Approximate values from a learned model for known or invented materials (not calculations)

We ran ML-r²SCAN on cubic Rb2UTiO6 [Fm-3m] and found that its spin-orbit-corrected formation energy per atom is -3.0 eV atom⁻¹.
We ran ML-r²SCAN on TaCoGaZn [F-43m] and found that its cohesive energy is 4.3 eV atom⁻¹.
When Sc2ZrZn6 [P6/mmm] is calculated with ML-r²SCAN, the elastic stiffness constant C44 is 70 GPa.
We ran ML-r2SCAN+rVV10 shifted to the HSE06 gap on tetragonal NiH22C22 [I4/mmm] and found that its Δn(589 nm) is 0.20.